Properties predicted by machine learning for known or invented materials (not calculations)

Within ML-r2SCAN+rVV10, the Ag3AsS4(010)/PbBr2(001) interface (remark: this method failed a lab check) is found to have a work of separation (WoS) of 0.34 J/m2.
KLuGeSe3 (P21/m, no. 11) was studied in ML-r2SCAN+rVV10, where its electron effective mass m* equals 0.39 m₀.
Within ML-r2SCAN, Ba5Tm3HfAl10Ir12 (Pnma, no. 62) is found to have a G of 36.1 GPa.
Within ML-r2SCAN+U, Ba7CrGa8W7O38 (C2/c, no. 15) (remark: without LO-TO splitting) is found to have a top zone-centre optical mode of 875 1/cm.
Within ML-r2SCAN with HSE06 band edges, F on O's site in Ca3SnO (Pm-3m) (remark: further charges may be stable) is found to have an ε(0/+1) − Ev of 0.29 eV.
InxGa1−xP (x = 0.5)/AlxGa1−xAs (x = 0.4375), strained to In0.25Al0.75P (001) was studied in ML-HSE06 + spin-orbit coupling (remark: this method failed a lab check), where its conduction-band offset (Al0.4375Ga0.5625As minus In0.5Ga0.5P) equals 0.12 eV.
Within ML-r2SCAN+rVV10, Zn41Al7.2O51.8 glass (remark: a learned potential made the glass) is found to have a formation energy relative to the pure elements of -1.83 eV per atom.
O_Ta in Ta2V4O15 (P4/n, no. 85) was studied in ML-DD-RSH-CAM (remark: further charges may be stable), where its ε(0/+1) − Ev equals 1.74 eV.
Sn5H8Cl3MnNO (P21/c, no. 14) was studied in ML-r2SCAN+rVV10, where its formation energy equals -0.59 eV per atom.
C9H12N4S (P-1) was studied in ML-HSE06, where its predicted band gap equals 3.75 eV.
Within an ML model of a dielectric-dependent hybrid + spin-orbit coupling, KNbxSb1−xO3 (x = 0.5)/NaTaO3, strained to Ba0.5Sr0.5Hf0.75Sn0.25O3 (001) (remark: this method failed a lab check) is found to have a valence-band offset (KNb0.5Sb0.5O3 minus NaTaO3) of -0.16 eV.
Within ML-r2SCAN, Co and Sn on each other's sites in Co2SnIr (Fm-3m) (charge: 0) is found to have a defect formation energy E_form of a closely spaced antisite pair of 1.07 eV.
SrCdAsF (P4/nmm, no. 129) (at 300 kelvin) was studied in ML-r2SCAN, where its kL (no isotope scattering) equals 2.73 W m⁻¹ K⁻¹.
AlAs/Al0.3125Ga0.6875As0.8125Sb0.1875, strained to Cd0.625Mg0.375S (110) was studied in ML-HSE06 + spin-orbit coupling (remark: this method failed a lab check), where its valence-band offset (AlAs minus Al0.3125Ga0.6875As0.8125Sb0.1875) equals -0.60 eV.
Within ML-r2SCAN, Hf12Ge3Ir3Pd4N2(110) (P4/mmm, no. 123) is found to have a vacuum work function of 3.88 eV.
Within ML-r2SCAN+rVV10, a film of Pd(001) on Pd2Si(11−21) (remark: this method failed a lab check) is found to have an interfacial cleavage energy of 3.72 J/m2.
orthorhombic BaNi2P4 was studied in ML-r2SCAN, where its plasma energy equals 3.45 eV.
Si24.9Ti9.2O61.3N4.6 glass was studied in ML-r2SCAN (remark: a learned potential made the glass), where its energy of formation (E_form) equals -2.79 eV per atom.
a film of CuAu(101) on TiO2-terminated SrTiO3(001) was studied in ML-r2SCAN+rVV10 (remark: this method failed a lab check), where its interfacial cleavage energy equals 1.01 J/m2.
Within ML-r2SCAN+rVV10, zirconium-tellurium-selenium glass (36 at.% Zr, 33 at.% Te and 31 at.% Se) (remark: a learned potential made the glass) is found to have a mass density ρm of 5.49 g/cc.
Within ML-r2SCAN, a single rhodium impurity atom in Sn (I41/amd, no. 141) is found to have a solution energy relative to the elemental solute of -0.41 eV.
KCuRh2Se4 (Cmcm, no. 63) was studied in ML-r2SCAN+rVV10, where its G equals 29.7 GPa.
Within ML-r2SCAN, Mg2Pd6B(10-10) (P63mc, no. 186) is found to have a surface energy σ of 1.53 J/m2.
Within an ML model of the study of a defect (r2SCAN, against HSE06's band edges), F on N's site in ScAl3N4 (Pm-3m) (remark: further charges may be stable) is found to have a defect formation energy for a midgap Fermi level, minimized over the allowed atomic chemical potentials of 0.33 eV.
Within ML-HSE06, Ba2La2O5 (C2/m, no. 12) is found to have a predicted band gap of 4.23 eV.
BaScCr2O8 (P-3m1, no. 164) was studied in ML-HSE06, where its predicted band gap equals 0.00 eV.
Within ML-r2SCAN+rVV10, a film of CuZn(110) on diamond-structured C(110) (remark: this method failed a lab check) is found to have an interfacial cleavage energy of 3.29 J/m2.
Ta16.9Al16.3O66.8 glass was studied in ML-r2SCAN (remark: a learned potential made the glass), where its predicted Eg (with band tails) equals 3.77 eV.
Within ML-r2SCAN+rVV10, a film of Cu3Au(111) on V-terminated V3Si(111) (remark: this method failed a lab check) is found to have an interfacial cleavage energy of 3.35 J/m2.
C12H10Cl2N2O2 (P-1, no. 2) was studied in ML-r2SCAN+rVV10, where its electron effective mass m* equals 4.9 m₀.
Within ML-r2SCAN+rVV10, CaBrCl (Pnma, no. 62) is found to have a hole effective mass of 1.93 m₀.
RbSbO (P63/m, no. 176) was studied in ML-r2SCAN+rVV10, where its predicted band gap equals 1.48 eV.